Approximate values from a learned model (not simulated directly).

ML-r2SCAN run on In2FeB2(1 1 0) surface (Immm, #71) finished: WF = 4.26 eV
ML-r²SCAN+rVV10 run on melt-quenched amorphous Si0.77Ti0.15P0.05Ge0.03O2.025 (remark: a learned potential made the glass) finished: energy of formation = -2.94 eV/atom
ML-HSE06, on the structure from r²SCAN+U run on Ca4CrTiCs2O12 (P-1, #2) finished: ε_inf = 3.02
ML-r2SCAN run on a-ZrO2 covered by crystalline Ti3Al, with 2 O/nm² at the interface (remark: a learned potential made the glass; this method failed a lab check) finished: effective work function = 3.61 eV
ML-r2SCAN run on AuLaGa4 (Immm) finished: shear modulus G = 40.7 GPa
ML-r2SCAN run on Ti8B5W10 (P6/mmm, #191) finished: estimated bandgap = 0.00 eV
ML-r²SCAN+rVV10 with HSE06 band edges run on Ga (010) contact to 1L-MoSSe (S side down) (remark: this method failed a lab check) finished: electron injection barrier = 0.42 eV
ML-r2SCAN run on Al4Si3O12 (P-4, #81) finished: shear modulus G = 66 GPa
ML-PBEsol run on Li6Au3Tl (P21/m), (001) surface finished: WF = 3.28 eV
ML-r²SCAN+rVV10 run on amorphous Hf73Y19Si8 oxynitride with 13% N (remark: a learned potential made the glass) finished: modulus of elasticity in tension = 140 GPa
ML-r²SCAN with HSE06 band edges run on AuGa2 on AlP(110) (remark: this method failed a lab check) finished: electron injection barrier = 0.96 eV
ML-rev-vdW-DF2 run on BaLaIn2Ni3 (I4/mmm, #139) finished: estimated bandgap = 0.00 eV
ML-r2SCAN run on a-Al2O3 covered by crystalline WTlN2, with 4.5 O/nm² at the interface (remark: a learned potential made the glass) finished: work per unit area to separate the interface without relaxation = 2.54 J/m^2
ML-r2SCAN run on In3AlP4 (P-43m, #215) finished: ion-clamped dielectric constant (r²SCAN) = 8.9
ML-r²SCAN+rVV10 run on SrS (100)/IrF3 (0001) (remark: this method failed a lab check) finished: interfacial work of separation = 2.05 J/m^2
ML-r2SCAN run on ZrNb on amorphous Al2O3 (remark: a learned potential made the glass; this method failed a lab check) finished: effective work function = 3.72 eV
ML-r2SCAN run on LiSr2PtO6 (Fm-3m, #225) finished: estimated bandgap = 0.00 eV
ML-r²SCAN+rVV10 run on amorphous C48Y26La19Si7 oxide (remark: a learned potential made the glass) finished: energy of formation = -3.09 eV/atom
ML-r2SCAN run on amorphous SiO2/HfO2 with a mixed-oxide dipole layer (50% Pm, 50% Lu) (remark: a learned potential made the glass; this method failed a lab check; the HfO2 is largely crystalline) finished: change in threshold voltage = -0.400 V
ML-r²SCAN+rVV10 run on melt-quenched amorphous GeO2-Al2O3-SrO-SiO2 (24.4 mol% SrO, 20.9 mol% SiO2 and 16.3 mol% Al2O3, balance GeO2) (remark: a learned potential made the glass) finished: density = 3.63 g/cm3
ML-HSE06 run on Li4TaV3O12 (R3, #146), H_i center (remark: further charges may be stable) finished: (+1/0) defect level above the top of the valence band = 2.95 eV
ML-r²SCAN+rVV10 run on melt-quenched amorphous ZnO-SiO2-WO3 (36 mol% SiO2 and 16 mol% WO3, balance ZnO) (remark: a learned potential made the glass) finished: density = 4.51 g/cm3
ML-r²SCAN with hybrid band edges run on a-La2O3 on Si (remark: a learned potential made the glass; this method failed a lab check) finished: electron tunneling barrier = 1.75 eV
ML-r2SCAN run on KTl2F7 (Cmmm) finished: estimated bandgap = 2.61 eV
ML-r2SCAN run on Ba5Hf7Zr2N14(1 0 -1) surface (C2/m, #12) finished: surface formation energy = 0.82 J/m^2
ML-r2SCAN run on Nb2CuAl3 (R-3m) finished: shear modulus G = 125 GPa
ML-r²SCAN+rVV10 run on IrTe2 contact to 1L-h-BN finished: energy per unit area to separate the interface into unrelaxed slabs = 0.25 J/m^2
ML-r²SCAN+rVV10 run on interface between Al3Sc (111) and TeO2 (101) (remark: this method failed a lab check) finished: interfacial work of separation = 2.84 J/m^2
ML-r2SCAN run on Zr2NiIn5 (P4_2/mnm, #136) finished: shear modulus G = 54 GPa
ML-r²SCAN+rVV10 run on Pd (110) contact to 1L-WSSe (Se side down) finished: energy per unit area to separate the interface into unrelaxed slabs = 1.34 J/m^2
ML-r²SCAN+rVV10 run on interface between Os (0001) and BeO (10−10) (remark: this method failed a lab check) finished: interfacial work of separation = 0.86 J/m^2
ML-r²SCAN+rVV10 run on monolayer antimonene on AuAl2(111) finished: energy per unit area to separate the interface into unrelaxed slabs = 0.87 J/m^2